Predictions of a model fitted to DFT for real and hypothetical materials (not first-principles results).

| compound | symmetry | system | theory | result |
|---|---|---|---|---|
| In$_4$MgO$_7$ | Cmcm | (312) surface plane, from the bulk band edges | ML-DFT-r2SCAN | ionization energy 6.55 eV |
| Ag$_3$Pd | P4/nmm | - | ML-DFT-r2SCAN | predicted band gap 0.00 eV |
| Bi$_2$Ca$_2$O$_2$Se$_3$ | C2/m | (20$\bar{1}$) surface plane, from the bulk band edges | ML-DFT-HSE06 | ionization energy 4.99 eV |
| BaBrNaPo | P4/nmm | (102) surface plane | ML-DFT-r2SCAN | ionization energy 4.31 eV |